# Output of a DFT surrogate

CaMg4O5 (P-6) / ML-r²SCAN / electron effective mass: 0.44 m_0
AcAgSO (R-3m) / ML-r²SCAN+rVV10 / electron effective mass: 0.35 m_0
Rb2OsCl6 (I4/mmm) / ML-r²SCAN+rVV10 / electron effective mass: 8.2 m_0
Mg3YN3 (Pnma) / ML-r²SCAN / electron effective mass: 0.37 m_0
KZr(CO3)(PO4) (P2_1) / ML-r²SCAN / electron effective mass: 8.5 m_0
GeSeCl2 (Pnna) / ML-r²SCAN+rVV10 / electron effective mass: 0.77 m_0
C21H18O7 (P1) / ML-r²SCAN+rVV10 / electron effective mass: 9.5 m_0
Tl6I5Cl (C2/m) / ML-r²SCAN+rVV10 / electron effective mass: 0.32 m_0